ML-r2SCAN predicts that LaPdSi3 (space group P2/m) has a plasma frequency of 3.8 eV. ML-r2SCAN predicts that Ni3Pt3Mg2 intermetallic (space group No. 47) has a plasma frequency of 5.1 eV. ML-r2SCAN predicts that Be2Au2Ga3 intermetallic (space group No. 12) has a plasma frequency of 6.3 eV. ML-r2SCAN predicts that La4Al2Zn intermetallic (space group No. 166) has a plasma frequency of 2.6 eV. ML-r2SCAN predicts that hafnium tantalum antimonide (HfTaSb) (space group No. 139) has a plasma frequency of 3.6 eV. ML-r2SCAN predicts that FeCa3Al6 intermetallic (space group No. 156) has a plasma frequency of 2.6 eV. ML-r2SCAN gives Ir2MnPb2Pd3Te2 (space group No. 129) a plasma frequency of 3.1 eV. ML-r2SCAN predicts that Y3Mg3Be2Cu (space group P-3c1) has a plasma frequency of 3.2 eV. ML-r2SCAN predicts that CaHg6 intermetallic (space group No. 125) has a plasma frequency of 4.7 eV. ML-r2SCAN predicts that tungsten rhenium cobalt boride (WReCoB2) (space group No. 44) has a plasma frequency of 3.7 eV. ML-r2SCAN predicts that La5Ag2 intermetallic (space group No. 15) has a plasma frequency of 1.7 eV. ML-r2SCAN predicts that Cu5Pd7 intermetallic (space group No. 12) has a plasma frequency of 4.7 eV. ML-r2SCAN gives AgCaSi3Ta6Zn13 (space group No. 119) a plasma frequency of 2.7 eV. ML-r2SCAN predicts that Ba3Mg2Ag4 intermetallic (space group No. 12) has a plasma frequency of 3.2 eV. ML-r2SCAN predicts that Pr2Re3Si5 (space group P4/mnc) has a plasma frequency of 1.8 eV. ML-r2SCAN gives Mg3Ag4Al7 (space group C2/m) a plasma frequency of 5.4 eV.